Estimates, from a fitted model

# ML-estimated band gap [eV]; ML-estimated thermal conductivity λ [W/(m K)]; ML-estimated shear modulus G [gigapascals]; ML-estimated Debye temperature [K]; ML-estimated bulk modulus [gigapascals]
BaGa0.1B1.9S4: 3.58 1.68 17.4 269 32
Y2.547Yb0.283O4: 4.95 6.9 66 474 150
InSb0.86P0.14: 0.20 4.26 23.3 211 51
Tl0.042Cu0.378Bi2Se3: 0.67 0.66 16.8 159 41
BrCl5: 2.82 0.97 4.10 142 6.7
NaDySe2: 3.04 2.61 26.4 245 41
F2: 6.13 2.33 3.52 157 4.0
caesium selenide: 3.26 0.78 5.8 114 14
Sm3Rh(SO)3: 1.51 2.62 49.4 324 110
Ca3Gd3Br16Cl: 4.55 0.74 9.4 157 22
Pb0.06Cd0.94I2: 3.21 0.65 8.5 123 18
Sn0.2Ge0.8Cl: 2.47 0.73 9.4 183 20
Sr0.04Ba1.96SiO4: 6.27 1.78 37.6 345 80
KDyGeS4 (P21): 3.13 1.33 15.2 226 28
Co0.97Fe0.03Al2O4: 3.67 8.5 100 752 220
Pb0.82Sr0.18S: 1.18 0.88 28.8 210 51
H2PbCl2O (Pnma): 4.37 0.66 10.1 179 24
RbYSe2: 3.23 2.42 24.2 236 39
NaCdPS3: 2.84 1.02 14.3 229 31
NiGeS2: 1.04 4.32 31.6 313 60
Cs2MgSi3Se8: 2.90 0.65 9.4 163 18
BiSe2NO8: 3.58 0.96 16.2 230 31
Li2ZnS2: 3.89 3.92 31.2 422 51
K2SnI0.9Cl5.1: 2.77 0.66 6.4 155 13